BiGdTe$_{3}$ (P2$_{1}$/m) was studied in ML-r²SCAN+U+rVV10, where its bulk modulus K equals 29.8 GPa.
Within ML-r²SCAN+rVV10, AgMg$_{3}$NiO$_{12}$P$_{3}$ (C2/c) is found to have a bulk modulus K of 130 GPa.
Cd$_{3}$GeTe$_{11}$Y$_{3}$ (P-3m1) was studied in ML-r2SCAN, where its bulk modulus K equals 21.8 GPa.
AlOCl (P21/c) was studied in ML-r2SCAN, where its bulk modulus K equals 24.4 GPa.
Within ML-r2SCAN, ordered Tm$_{2}$MgSi$_{1.5}$Ge$_{0.5}$ (P4/mbm) is found to have a bulk modulus K of 80 GPa.
Ti2AlN (R3m) was studied in ML-r2SCAN, where its bulk modulus K equals 165 GPa.
BCuNi$_{2}$ (Cmcm) was studied in ML-r2SCAN, where its bulk modulus K equals 225 GPa.
CaFe$_{2}$O$_{6}$Pd (R-3) was studied in ML-r2SCAN, where its bulk modulus K equals 140 GPa.